crystal, symmetry, system, theory, remark, result
monolayer arsenene on Zn(0001), -, -, ML-r2SCAN+rVV10, -, unrelaxed work of separation 0.47 J/m²
TaNi3/InGaAs2(001) interface, -, -, ML-r2SCAN with HSE06 band edges, this method failed a lab check, electron barrier 0.01 eV
ordered Sc2PSe0.5S0.5, P2/m, -, ML-r²SCAN, -, shear modulus 67 GPa
HfMnCa, P-62m, -, ML-GGA-PBEsol, -, resistivity at 300 K 113 μΩ cm
Ag2CuPO4, P21, -, ML-r²SCAN, -, shear modulus 19.1 GPa
Ti5Ir2Pb3O20 (titanium iridium lead oxide), C2/c, -, ML-r²SCAN, -, electronic permittivity 10.2
"AlSb/Ga0.875In0.125Sb, (001) orientation, at the in-plane lattice constant of GaSb", -, -, ML-HSE06 with spin–orbit coupling, this method failed a lab check, electron barrier from the first layer into the second -0.52 eV
bilayer Ni2PTe2, -, -, ML-r2SCAN+rVV10, this method failed a lab check, work of separation 0.361 J/m²
"Zn0.375Cd0.625S0.6875Te0.3125/In0.6875Ga0.3125As0.5625P0.4375, (110) orientation, at the in-plane lattice constant of InP", -, -, ML-HSE06 with spin–orbit coupling, this method failed a lab check, electron barrier from the first layer into the second -0.19 eV
Pr3Pt8Ga3, C2/m, -, ML-r²SCAN, -, plasma frequency 3.10 eV
Pd6In2S9 (palladium indium sulfide), F222, -, ML-r²SCAN, -, predicted band gap 0.52 eV
La3MgHg2, P-3m1, -, ML-r²SCAN, -, shear modulus 17.5 GPa
"glassy Ni–As–Te (4 at.% Ni, 13 at.% As and 83 at.% Te)", -, -, ML-r2SCAN+rVV10, a learned potential made the glass, Young's modulus 19.7 GPa
C9H13NOS2, P21/m, -, ML-r2SCAN+rVV10, -, formation energy -0.12 eV per atom
SrCa2ZnN (strontium calcium zinc nitride), P4/mmm, (1 1 3)-oriented surface, ML-RPBE, -, adsorption energy of H by RPBE -0.72 eV
AgSc6S4 (silver scandium sulfide), Cmcm, -, ML-r²SCAN, -, shear modulus 46.0 GPa